Estimates, from a fitted model

# ML-estimated polycrystalline shear modulus [GPa]; ML-estimated melting temperature T_m [K]
Si0.064Al0.736Ru6.32W0.88, 132 2138
O₈Tm₄Zr, 85 2691
CeCu2Si0.35Ge1.65, 56 1523
AuCu₂, 43.2 1236
Cl₁₆F₂₈O₂, 4.65 194
cubic ordered Hf₀.₁₂₅Zr₀.₈₇₅N (space group Fm-3m, No. 225), 160 3279
MoNZr, 147 2557
Mg₂Si₀.₄₉Sn₀.₅Bi₀.₀₀₇₅Hg₀.₀₀₂₅, 39.6 1178
N₂PtY₂, 75 2129
CdGd₂O₇Sm₂, 61 2108
Ce₂LaP₃Sb₂Zn₂, 37.5 1582
orthorhombic As₄K₇V (space group Pmn2₁, No. 31), 8.5 982
Cu₀.₂₇Co₂.₇₃O₄, 68 1627
CrSe0.7Te0.3, 22.1 1423
F₂₁Sc₅Sm₂, 39.5 1541
EuHoO₃, 70 2494